These calculated values have been blurred a little, so none is exact.

For the CaI2/SbI3 vdW heterojunction (remark: this method failed a lab check: barrier for holes), the hole barrier from the lower sheet into the upper expected from approximate r2SCAN+rVV10 with HSE06 band edges is 0.6 eV.
The entry for Bi in place of As or P at the interface of In0.5Ga0.5As on InP(001) (1.43×10¹⁴ per cm²) records the approximate HSE06 hybrid DFT shift of the band offsets (In0.5Ga0.5As less InP) as 0.01 eV.
For diffusion of interstitial chlorine in rutile germania (P4_2/mnm, #136, singly negative) (remark: In r2SCAN a form with the displaced host atom further from the guest, or the host further rearranged, lies up to 0.3 eV below the lowest compact form), we find the approximate r2SCAN meta-GGA upper bound on the migration barrier (in all three dimensions) to be 0.64 eV.
The approximate r2SCAN (VASP, relaxed) shift of the electron barrier for a-Ti0.50Si0.50/Si interface model 10 with In_Si in plane 2 (site 2, 4 Si in the first shell) is about 0.15 eV.
We report the approximate r2SCAN meta-GGA migration barrier (in all three dimensions) for Ti migration by the vacancy mechanism in ZrN (Fm-3m, rock-salt, on Zr's site, paired with a vacancy of Zr) (remark: The lowest form has the vacancy as far from the guest as the definition allows, so they may repel, and be kept together only by the definition) as 4.22 eV.
Result for IrF3 (01-12) grown on B6O (01-12), approximate r2SCAN+rVV10 with HSE06 band edges level, conduction offset (film less substrate): -0.22 eV.
Based on approximate r2SCAN meta-GGA, the segregation energy (from the interior of Si) for Te in place of Ge or Si at the interface of Si0.5Ge0.5 on Si(001) (0.84×10¹⁴ per cm²) (remark: the alloy is an ordered stand-in) is estimated at about 0.0 eV.
For the MoTeS/WS2 vdW heterojunction (remark: this method failed a lab check: barrier for holes), the hole barrier from the lower sheet into the upper at the approximate r2SCAN+rVV10 with HSE06 band edges level of theory is -0.15 eV.
Next is Ta3Sb on amorphous Al2O3 (remark: a learned potential made the glass), where approximate r2SCAN meta-GGA puts the unrelaxed work of separation at about 0.58 J/m².
With the approximate r2SCAN meta-GGA functional, the shift of the band offsets (Si0.75Ge0.25 less Si) for substitutional N on Ge or Si sites at the Si0.75Ge0.25/Si(001) interface (at a coverage of 1.69 × 10¹⁴ atoms cm⁻²) (remark: another sort of site lies lower; the alloy is an ordered stand-in; a nearly equal site gives another shift) works out to 0.1 eV.
Using approximate r2SCAN meta-GGA, we find that the segregation energy (from the interior of Ge) for arsenic replacing germanium or silicon at the interface between the Ge layer and the Si0.25Ge0.75(001) substrate (at a coverage of 1.59 × 10¹⁴ atoms cm⁻²) (remark: the alloy is an ordered stand-in) is about -0.01 eV.
Within approximate r2SCAN+rVV10 with HSE06 band edges, the valence offset (film less substrate) for RuIn3 (001) grown on ferroelectric orthorhombic HfO2 (100) comes to 4.65 eV.
For Ni3S2 (10-11)/Rh2P (100), we find the approximate r2SCAN+rVV10 work of separation to be about 2.96 J/m².
Density functional theory with approximate r2SCAN meta-GGA puts the metastable transition level above valence band (-2/-3) for a magnesium–magnesium defect pair (Mg_Ti–Mg_Ti) in rutile (titania) (remark: sensitive to the host's soft mode) at about -0.23 eV.
